Rough figures, taken from calculations and perturbed at random

We ran approximate DFT-HSE06 on the Ca(Hf)-N(O) complex in monoclinic hafnium oxide (P21/c) (remark: the host may rearrange around Ca_Hf–N_O(+5); Ca_Hf–N_O(+5) may not be converged; the host may rearrange around Ca_Hf(0); N_O(+5) may not be converged) and found that its E_bind for Ca(Hf)⁰ + N(O)⁵⁺ ⇌ (Ca(Hf)–N(O))⁵⁺ (energy cost of separating the pair) is 1.2 eV.